Estimates for ideal, clean interfaces

Task: estimate the estimated r²SCAN+rVV10 result for PZT 50/50 (100) (I4mm) [perovskite (110)] on top of barium titanate (11-20) (R3m).
Answer: ideal work of separation 2.79 J m⁻²

Task: estimate the estimated r²SCAN+rVV10 result for Pnma Ni2Ge(100) on Pm-3m Sr3BiN(100) (remark: this method failed a lab check: work of separation).
Answer: ideal work of separation 1.55 J m⁻²

Task: estimate the estimated r²SCAN+rVV10 result for hafnium monosilicide (001) (Pnma) on top of silver (111) (Fm-3m).
Answer: ideal work of separation 2.28 J m⁻²

Q: What does estimated r²SCAN+rVV10 give for Zn(0001) on CoSi(110) (FeSi structure) (remark: this method has passed no lab check, and failed one on pairs that react)?
A: The ideal work of separation is 1.8 J m⁻².